Rough figures, taken from calculations and perturbed at random

Task: estimate the approximate hybrid DFT (HSE06) result for the Si-N pair (Si_La–N_O) in hexagonal lanthanum sesquioxide in P-3m1, No. 164 (remark: N_O–Si_La(+5) may not be converged; N_O(+4) may not be converged).
Answer: E_bind ((N_O–Si_La)^{5+} formed from N_O^{4+} + Si_La^{1+}, energy cost of separating the pair) 0.76 eV

Task: estimate the approximate hybrid DFT (HSE06) result for the Mg-La pair (Mg_Al–La_Al) in α-aluminum(III) oxide in R-3c, No. 167.
Answer: E_bind (neutral pair from neutral constituents, energy cost of separating the pair) 0.89 eV

Q: What does approximate hybrid DFT (HSE06) give for the O-vacancy pair (O_i–V_Ge) in zinc-blende Si0.5Ge0.5 (long-range-ordered alloy) (remark: v_Ge–O_i can rearrange into a lower defect; v_Ge(0) can rearrange into a lower defect)?
A: The E_bind (neutral pair from neutral constituents, energy cost of separating the pair) is 2.31 eV.

Q: What does approximate DFT (r2SCAN) give for the Sc–vacancy pair moving on the Cd sublattice in zinc-blende cadmium(II) telluride (-1 charge state)?
A: The 3D migration barrier is 1.67 eV.